Tl2ThSe3 (C2/m) by ML-r²SCAN -> electronic permittivity by r2SCAN 7.6
PtIn6Bi2 (P-62m) by ML-r²SCAN+rVV10 -> formation energy -0.1 eV per atom
MgGa4As4Te (R3m), chromium incorporated on the magnesium sublattice, in the growth limit that most favours this defect by ML-r²SCAN with HSE06 band edges (remark: further charges may be stable) -> formation energy with Fermi level in mid gap 0.7 eV
MgCd3Te2Au2S3 (P-4m2) by ML-HSE06+D3 -> formation energy -0.5 eV per atom
(113) AlPd3 surface (Cmcm) by ML-RPBE -> adsorption energy of O by RPBE 0.3 eV
Au3NbTe4 (P-43m), N on Te's site, in the growth that favours it most by ML-r²SCAN+rVV10 with HSE06 band edges (remark: further charges may be stable) -> formation energy with Fermi level in mid gap 2.8 eV
Zr0.42La0.26Nb0.2Y0.12O1.91 glass by ML-r²SCAN+rVV10 (remark: a learned potential made the glass) -> formation energy -3.6 eV/atom
LaF3 (P6_3/mmc), fluorine vacancy by ML-r²SCAN with HSE06 band edges (remark: further charges may be stable) -> transition level above valence band (+1/0) 7.2 eV
Ba7TaNi14Se22 (Cc) by ML-r²SCAN+U (remark: without LO-TO splitting) -> highest zone-center phonon frequency 310 cm⁻¹
Li2Ni12P7 (P-6) by ML-r²SCAN -> bulk modulus 173 GPa
Ba4Ca3Au2 (C2/m) by ML-r²SCAN -> plasma frequency 1.9 eV
Sm2SiO4Te (P2_1/c) by ML-HSE (remark: 4f levels left out) -> estimated band gap 2.7 eV
Nd8MnCr7O24 (P-1) by ML-HSE -> electronic permittivity 5.0
Zr0.91Bi0.09O1.955 glass by ML-r²SCAN (remark: a learned potential made the glass) -> static dielectric constant 25
MgNiGe (Pnma), (001) surface by ML-r²SCAN -> surface energy 1.3 J/m²
Ag3InHfO5 (Cmc2_1) by ML-HSE -> electronic permittivity 4.6
LuSnTaO6 (I-4), temperature: 300 by ML-r²SCAN -> mean lattice thermal conductivity with one isotope of each element at 300 K by the Boltzmann equation in r2SCAN 6 W/(m K)
LaLu15Zr16O56 (C2) by ML-r²SCAN0 (remark: without LO-TO splitting) -> highest zone-center phonon frequency 741 cm⁻¹
amorphous Ge19Sb28S18Se35 by ML-r²SCAN with HSE06's shift (remark: a learned potential made the glass; this method failed a lab check) -> estimated Tauc gap 1.1 eV
V10Ni2Ge11 (Cmcm) by ML-r²SCAN+rVV10 -> bulk modulus 153 GPa
Ag26GaNb7O32 (P1) by ML-r²SCAN -> bulk modulus 85 GPa
Y2W3O12 (Pbcn), chlorine incorporated on the oxygen sublattice by ML-r²SCAN with HSE06 band edges (remark: further charges may be stable) -> transition level above valence band (0/-1) 5.4 eV
amorphous Pb16Se74Te10 by ML-r²SCAN (remark: a learned potential made the glass) -> static dielectric constant 19
Pd5In3/Si(110) Schottky junction, with S segregated at the interface by ML-r²SCAN with HSE06 band edges (remark: this method failed a lab check) -> electron barrier 0.5 eV